Estimated by a model fitted to DFT

Compound  Space group  Case  Method  Remark  Result
HfZrO4  Pc  interstitial Mn with charge +4, ordered ferroelectric  ML-predicted HSE06  -  kinetic barrier to long-range diffusion 2.63 eV
4H-SiC  P63mc  extra Cl atom between lattice sites as a nearest neighbour of the F interstitial  ML-predicted HSE06  shallow levels aren't counted  position of the +2/0 level above the VBM 0.63 eV
alpha-SnO  -  nearest-neighbor pair of W at a Sn site and Mn at a Sn site  ML-estimated HSE06  -  fixed-charge binding energy for Mn_Sn(0) + W_Sn(+1) → Mn_Sn–W_Sn(+1) 0.62 eV
rutile SnO2  -  Ti incorporated on the Sn sublattice next to vanadium in an interstitial position  ML-HSE06  -  complex binding energy (> 0 is attractive) for EF at the VBM 0.19 eV
hexagonal La2O3  -  vacant O site as a nearest neighbour of substitutional Cu on the La site  ML-HSE06  -  energy lowering upon pairing, Cu_La(-2) + v_O(-1) → Cu_La–v_O(-3) 0.73 eV
α-Al2O3  -  C_Al-Li_Al pair  surrogate HSE06  -  stabilization energy of the pair in C_Al(+1) + Li_Al(-1) → C_Al–Li_Al(0) 1.65 eV
alpha-quartz GeO2  -  nearest-neighbour configuration of a single Sr atom replacing Ge and an extra Li atom between lattice sites  ML-estimated HSE06  -  binding energy of the complex formed via Sr_Ge(0) + Li_i(+1) → Sr_Ge–Li_i(+1) 1.05 eV
Si  -  vanadium in an interstitial position neighboring substitutional Ag  ML-estimated HSE06 hybrid DFT  -  pair binding energy (neutral pair from neutral constituents, positive = bound) 2.04 eV
bulk 2H-MoS2  -  +2 state of Pt in interstitial configuration  estimated HSE06  -  kinetic barrier to long-range diffusion 1.19 eV
ceria (CeO2)  -  substitutional Si on the Ce site and Cl substituting for O side by side  estimated HSE06  shallow levels aren't counted  position of the +3/+1 level above the VBM 0.73 eV
β-Ga2O3  C2/m  substitutional tellurium on the oxygen sublattice next to a Ga_i interstitial  ML-predicted HSE06  -  binding energy (Fermi level at mid-gap) 0.47 eV
tungstenite (WS2)  P63/mmc  La on W's site next to Sn on W's site  surrogate HSE06  shallow levels aren't counted  transition level above valence band (+1/0) 0.02 eV
h-BN  P63/mmc  Ge on the B sublattice in the first coordination shell of substitutional Zr on the B site  ML-estimated HSE06  -  complex binding energy for total charge +1 0.49 eV
diamond-cubic Ge  Fd-3m  nearest-neighbour configuration of the Mn_Ge substitutional defect and the P-on-Ge substitution  ML-HSE06  -  equilibrium binding energy at the conduction band's bottom 0.75 eV
rhombohedral LaAlO3  -  C on O's site next to In on La's site  ML-HSE06  shallow levels aren't counted  transition level above valence band (-1/-2) 3.44 eV
TiSi2  Fddd  Sc_Si with a neighbouring V_Si, C54  ML-r2SCAN  -  migration enthalpy 1.42 eV